A fitted model's guesses for possibly hypothetical materials (not calculations):

[ML-r2SCAN+rVV10] MgInGeAs3 in I-42d, tetragonal: shear modulus G = 28 GPa
[ML-r²SCAN] Sr2Zn12SnTe15 in C2/c, monoclinic: E_form = -0.7 eV atom⁻¹
[ML-r²SCAN] NaBeAlCdP4 in F-43m, cubic, temperature: 300: isotopically pure average lattice thermal conductivity at room temperature (r2SCAN, BTE) = 5 W/(m·K)
[ML-r²SCAN] La2MgCu2BiTe6 in R-3m: electronic dielectric constant = 11
[ML-r²SCAN] NaPTeO5 in P-1, triclinic: shear modulus G = 27 GPa
[ML-r2SCAN+rVV10] a-Ta2O5-CaO-TiO2 (26.8 mol% CaO and 15.7 mol% TiO2, balance Ta2O5) (remark: a learned potential made the glass): elastic modulus = 89 GPa
[ML-r²SCAN] a-Y2O3-SiO2-Ta2O5 (37.4 mol% SiO2 and 17.9 mol% Ta2O5, balance Y2O3) (remark: a learned potential made the glass): energy of formation = -3.4 eV atom⁻¹
[ML-r2SCAN+rVV10] Ca15PoS14 in Immm, (112) surface, from the bulk band edges: ionisation energy = 4.1 eV
[an ML model of the study of adsorption in HSE06+D4 (starting from r2SCAN+rVV10's structures)] YNi4C in P6/mmm, hexagonal, (10-10)-oriented surface: E_ads(S) from HSE06+D4 = -3.2 eV
[ML-r2SCAN+rVV10] Cs2MgS3 in P-1, triclinic, neutral vacant S site (Va_S), S-rich growth conditions: formation energy = 0.9 eV
[ML-r2SCAN with HSE06 band edges] Ti4P3/AlGaN2(0001) contact (remark: this method failed a lab check): n-type barrier height = 1.1 eV
[ML-r2SCAN+rVV10] Ca2HfZrSn3Sb13 in P2/m, monoclinic: E_form = -0.3 eV atom⁻¹
[ML-r2SCAN+D3] a-S87Au13 (remark: a learned potential made the glass): energy of formation = 0.0 eV atom⁻¹
[ML-r²SCAN] NiFe2O4 in P4122, tetragonal, (111)-oriented surface, from the bulk band edges: ionisation energy = 5.7 eV
[ML-r2SCAN+rVV10 on a learned potential's paths] Rb2PtBr4 in P4/mmm, tetragonal, Br diffusion via vacancies, ion charge: -1, path: the easiest: migration barrier = 0.5 eV
[ML-r2SCAN with HSE06 band edges] LaPb3 on 4H-SiC(0001) (remark: this method failed a lab check): n-type barrier height = 1.4 eV